Neural-network predictions for real and hypothetical materials (not simulated directly).

[ML-r2SCAN] tetragonal Pt₅GaP (P4/mmm): resistivity ρ at 300 K = 22.0 μΩ-cm
[ML-r2SCAN] cubic LaAl (Pm3̄m): resistivity ρ at 300 K = 35.4 μΩ-cm
[ML-PBEsol] orthorhombic Y₂InSn (Amm2): resistivity ρ at 300 K = 37.2 μΩ-cm
[ML-r2SCAN] ZnHfN (P4/mbm): resistivity ρ at 300 K = 25.2 μΩ-cm
[ML-PBEsol with spin–orbit coupling] Ca3In26SnP (Fm-3m): resistivity ρ at 300 K = 51 μΩ-cm
[ML-r2SCAN] Y2Al2Zn3Pd2Rh3 (Cmmm): resistivity ρ at 300 K = 20.0 μΩ-cm
[ML-r2SCAN] cubic Zr₁₅Ge₄ (Fd3̄m): resistivity ρ at 300 K = 220 μΩ-cm
[ML-PBEsol] monoclinic La₃Sc₂₂Bi₁₄Se₁₁ (C2/m): resistivity ρ at 300 K = 54 μΩ-cm